ML-r2SCAN+rVV10 predicts that As2PTe (R-3m) has an absorptive part of the interband relative permittivity at 0.5 eV of 133.

ML-DFT (r2SCAN) predicts that Ca₆NiRh₅ (P6̄2m) has an absorptive part of the interband relative permittivity at 0.5 eV of 54.

ML-DFT (r2SCAN) gives CuCoIrS₄ (Imma) an absorptive part of the interband relative permittivity at 0.5 eV of 22.9.

ML-DFT (r2SCAN) predicts that SrTi (Pmma) has an absorptive part of the interband relative permittivity at 0.5 eV of 36.9.

ML-DFT (r2SCAN) predicts that Ho₂Rh₃Si₅ (Ibam) has an absorptive part of the interband relative permittivity at 0.5 eV of 66.

ML-DFT (r2SCAN) gives CrFe₃Os₄ (Amm2) an absorptive part of the interband relative permittivity at 0.5 eV of 100.

ML-r2SCAN+U predicts that LiV₂O₄ (R3̄m) has an absorptive part of the interband relative permittivity at 0.5 eV of 10.0.

ML-DFT (r2SCAN) predicts that Y₂CoNi (I4₁md) has an absorptive part of the interband relative permittivity at 0.5 eV of 44.6.

ML-DFT (r2SCAN) predicts that TiVZn₁₆GaNi₂ (Fm3̄m) has an absorptive part of the interband relative permittivity at 0.5 eV of 67.

ML-DFT (r2SCAN) gives AlPd₂In₃ (C2/c) an absorptive part of the interband relative permittivity at 0.5 eV of 87.

ML-DFT (r2SCAN) predicts that AgPd2InB (P4/mmm) has an absorptive part of the interband relative permittivity at 0.5 eV of 26.2.

ML-DFT (r2SCAN) gives Sr3Y (Cmmm) an absorptive part of the interband relative permittivity at 0.5 eV of 53.

ML-DFT (r2SCAN) gives Sc₄Ir₃Ga (R3̄m) an absorptive part of the interband relative permittivity at 0.5 eV of 95.

ML-DFT (r2SCAN) predicts that MgZrPdZn (F4̄3m) has an absorptive part of the interband relative permittivity at 0.5 eV of 43.5.

ML-DFT (r2SCAN) predicts that LiLa₃U₃InS₈ (Amm2) has an absorptive part of the interband relative permittivity at 0.5 eV of 19.5.

ML-DFT (r2SCAN) predicts that CaIr (P6̄m2) has an absorptive part of the interband relative permittivity at 0.5 eV of 3.88.

ML-DFT (r2SCAN) gives La₃CoAl₃Si₂ (P6̄2m) an absorptive part of the interband relative permittivity at 0.5 eV of 15.0.

ML-DFT (r2SCAN) gives AuYZn₂In₂ (P3̄m1) an absorptive part of the interband relative permittivity at 0.5 eV of 53.

ML-DFT (r2SCAN) predicts that Tl₂Co₄AsP₃ (I4/mmm) has an absorptive part of the interband relative permittivity at 0.5 eV of 33.0.

ML-DFT (r2SCAN) predicts that BaLa7 (Fm-3m) has an absorptive part of the interband relative permittivity at 0.5 eV of 106.

ML-DFT (r2SCAN) predicts that MgPd₅As (P4/mmm) has an absorptive part of the interband relative permittivity at 0.5 eV of 17.0.

ML-DFT (r2SCAN) gives Nb₃Tc (Pm3̄n) an absorptive part of the interband relative permittivity at 0.5 eV of 109.

ML-DFT (r2SCAN) gives La₂In₂FeNi₄Sn (P4/nmm) an absorptive part of the interband relative permittivity at 0.5 eV of 79.

ML-DFT (r2SCAN) predicts that Au₂Cu₃ (R3̄c) has an absorptive part of the interband relative permittivity at 0.5 eV of 82.